Si$_{2}$H$_{6}$S [No. 96] | ML-r2SCAN+rVV10 | hole mass: 3.04 m_e
C$_{18}$H$_{20}$N$_{6}$O$_{6}$ [No. 2] | ML-r2SCAN meta-GGA | hole mass: 9.8 m_e
Ba$_{2}$InAsTe$_{2}$ [No. 62] | ML-r2SCAN+rVV10 | hole mass: 0.63 m_e
In$_{2}$GaF$_{9}$ [No. 150] | ML-r2SCAN meta-GGA | hole mass: 6.8 m_e
NaLiPuTcF8 [P1] | ML-r2SCAN+U | hole mass: 40 m_e
AgGa(SeO$_{4}$)$_{2}$ [No. 5] | ML-r2SCAN meta-GGA | hole mass: 7.7 m_e
BaSr$_{2}$CaS$_{4}$ [No. 10] | ML-r2SCAN+rVV10 | hole mass: 0.94 m_e
Li2GaBS4 [Pc] | an ML model of a calculation of effective masses (r2SCAN on HSE06's structure, without spin-orbit coupling) | average effective mass of holes: 1.10 m_e
Pr$_{5}$Ge$_{3}$N$_{9}$ [No. 64] | ML-r2SCAN meta-GGA | hole mass: 1.47 m_e
Ba$_{5}$Zn$_{4}$Te$_{3}$S$_{2}$O$_{8}$ [No. 1] | ML-r2SCAN meta-GGA | hole mass: 0.99 m_e
Eu$_{6}$SeO$_{12}$ [No. 148] | ML-r2SCAN meta-GGA | hole mass: 6.1 m_e
KLaNb$_{4}$O$_{12}$ [No. 26] | ML-r2SCAN meta-GGA | hole mass: 4.9 m_e
K5Ta5Si3Sn2Te25 [P63mc] | ML-r2SCAN meta-GGA | hole mass: 1.45 m_e
K$_{2}$Al$_{3}$GaTeS$_{6}$ [No. 1] | ML-r2SCAN+rVV10 | hole mass: 2.47 m_e
Ca$_{3}$AlSb$_{3}$ [No. 62] | ML-r2SCAN+rVV10 | hole mass: 0.42 m_e
CuCeO$_{3}$ [No. 2] | ML-r2SCAN+U | hole mass: 3.3 m_e
Sr$_{3}$Pd$_{2}$O$_{6}$ [No. 15] | ML-r2SCAN meta-GGA | hole mass: 6.0 m_e
SrAl$_{4}$S$_{7}$ [No. 31] | ML-r2SCAN+rVV10 | hole mass: 2.88 m_e
C$_{14}$H$_{12}$Ag$_{2}$N$_{2}$O$_{4}$ [No. 2] | ML-r2SCAN+rVV10 | hole mass: 5.4 m_e
BiYCu2O2S2 [#99] | ML-r2SCAN meta-GGA | hole mass: 1.81 m_e
RbUO2(SO4)(OH)·H2O [P21/c] | ML-r2SCAN meta-GGA | hole mass: 15.1 m_e
C$_{16}$H$_{16}$NSeP [No. 4] | ML-r2SCAN+rVV10 | hole mass: 8.6 m_e
Cs6Li3LuSc2Bi6 [P-1] | ML-r2SCAN+rVV10 | hole mass: 2.15 m_e
aluminum orthotantalate [No. 119] | ML-r2SCAN meta-GGA | hole mass: 2.18 m_e
Rb$_{3}$Ca$_{2}$Br$_{2}$F$_{5}$ [No. 139] | ML-r2SCAN meta-GGA | hole mass: 5.2 m_e
Ga$_{14}$Sn$_{14}$H$_{6}$C$_{4}$O$_{41}$ [No. 31] | ML-r2SCAN+rVV10 | hole mass: 4.5 m_e
indium orthophosphate [No. 12] | ML-r2SCAN+rVV10, averaged at 300 K | average effective mass of holes: 3.5 m_e
K$_{2}$Al$_{2}$As$_{2}$O$_{7}$ [No. 164] | ML-r2SCAN meta-GGA | hole mass: 6.7 m_e
Ag$_{4}$SiSe$_{4}$·14H$_{2}$O [No. 5] | ML-r2SCAN+rVV10 | hole mass: 4.9 m_e
Rb$_{4}$Ta$_{4}$SiGe$_{3}$S$_{20}$ [No. 81] | ML-r2SCAN+rVV10 | hole mass: 5.0 m_e
Hg$_{2}$OCl$_{2}$ [No. 2] | ML-r2SCAN meta-GGA | hole mass: 2.10 m_e
Sr$_{2}$LaPaP$_{4}$ [No. 10] | ML-r2SCAN meta-GGA | hole mass: 0.60 m_e